Machine-learning estimates for known or invented materials (not calculations):

Sn4Cu3RhSr2 in P-4m2 / ML-DFT (r2SCAN) / states at Fermi level with spin-orbit coupling: 0.469 per eV per atom
HoPtBi in F-43m / ML-r2SCAN+rVV10 / interband ε2 (0.75 eV): 10.5
Sr5N2Se2 in C2/m / ML-r2SCAN+rVV10 / hole density of states mass: 3.83 m_e
AlSBr7 in P1 / ML-r2SCAN+rVV10 / Debye temperature: 127 K
RuNiGaSi2 in I-4m2 / ML-DFT (r2SCAN) / states at Fermi level: 0.359 per eV per atom
Ti2ZnP2S5O5 in P-3 / ML-hybrid DFT (HSE06) / estimated least direct gap: 2.05 eV
Li7CoNi21Ru8 in Cmm2 / ML-DFT (r2SCAN) / volume: 11.5 Å³ per atom
Cd3Sb2IrS6Cl3 in P2_1/c, T = 300 K / ML-DFT (r2SCAN) / lattice thermal conductivity in 100 nm grains: 0.74 W/(m K)